Calculated results with some random noise added

When an extra H atom between lattice sites with Mg occupying one Hf site as its nearest neighbour in Hf0.5Zr0.5O2 in hafnia's polar orthorhombic form, with Hf and Zr in alternate (001) planes is calculated with approximate HSE06 (remark: the host may rearrange around Mg_Hf–H_i(+1)), the transition level above valence band (+1/-1) is 1.18 eV.

When the F interstitial paired with an extra C atom between lattice sites at nearest-neighbour distance in 4H-SiC (P63mc) is calculated with approximate HSE06 (remark: the host may rearrange around C_i–F_i(0)), the defect-pair binding energy for C_i(+1) + F_i(-1) → C_i–F_i(0) is 1.41 eV.

We ran approximate HSE06 on the Sn_Ga-V_Ga pair in wurtzite GaN and found that its neutral binding energy is 3.11 eV.

We ran approximate HSE06 on the 1NN complex of substitutional C on the O site with W at a site normally held by In in bixbyite In2O3 (Ia-3) (remark: C_O–W_In(+5) has rearranged away from the named sites; the host may rearrange around C_O–W_In(+5); C_O–W_In(+5) may not be converged; a level of C_O–W_In may be missing) and found that its binding energy of the complex formed via C_O(+2) + W_In(+3) → C_O–W_In(+5) is -1.31 eV.

When the oxygen vacancy paired with the oxygen vacancy in bixbyite Sc2O3 is calculated with approximate HSE06, the +4/+3 charge-state transition energy above the VBM is 3.14 eV.

When the Si_Al-Zr_Al pair in wurtzite AlN is calculated with approximate HSE06, the energy of the +1/0 transition below the conduction band bottom is 0.81 eV.

When a nearest-neighbor pair of a Sr atom occupying a Hf site and In substituting for Hf in monoclinic HfO2 is calculated with approximate HSE06 (remark: the host may rearrange around In_Hf–Sr_Hf(-1); the host may rearrange around Sr_Hf(0)), the binding energy of the pair in charge state -1 is 0.71 eV.

When the 1NN complex of one Si atom in place of a host Al atom with the V_Al defect in α-Al2O3 is calculated with approximate HSE06 (remark: Si_Al–v_Al(+3) can rearrange into a lower defect; the host may rearrange around Si_Al–v_Al(+3); Si_Al–v_Al can rearrange into a lower defect; v_Al(+2) can rearrange into a lower defect; the host may rearrange around v_Al(+2); v_Al can rearrange into a lower defect), the charge-conserving binding energy for Si_Al(+1) + v_Al(+2) → Si_Al–v_Al(+3) is -0.46 eV.

When substitutional Si on the Hf site directly beside N substituting for O in zircon-type HfSiO4 is calculated with approximate HSE06 (remark: N_O–Si_Hf(+4) may not be converged), the energy gain upon N_O(+4) + Si_Hf(0) → N_O–Si_Hf(+4) is 3.57 eV.

When mobile interstitial F carrying total charge -1 in Ga2O3 (C2/m) (β-phase) is calculated with approximate HSE06, the long-range migration barrier (along [0 1 0]) is 0.65 eV.

When Ti at a site normally held by Zr and the Y-on-Zr substitution side by side in monoclinic ZrO2 is calculated with approximate HSE06 (remark: the host may rearrange around Ti_Zr–Y_Zr(+1)), the binding energy of the complex formed via Ti_Zr(+1) + Y_Zr(0) → Ti_Zr–Y_Zr(+1) is 0.54 eV.

We ran approximate HSE06 on the O vacancy immediately neighbouring one N atom in place of a host O atom in α-quartz SiO2 (remark: N_O–v_O(+2) has rearranged away from the named sites) and found that its complex binding energy, N_O(0) + v_O(+2) → N_O–v_O(+2) is 1.19 eV.

We ran approximate HSE06 on substitutional Zn on the Si site as a nearest neighbour of substitutional B on the Si site in diamond cubic Si (Fd-3m) and found that its E(-1/-2) − E_VBM is 0.8 eV.